According to ML-r²SCAN, TaRu on amorphous SiO2 (remark: a learned potential made the glass; this method failed a lab check) has a metal gate effective work function of 4.17 eV.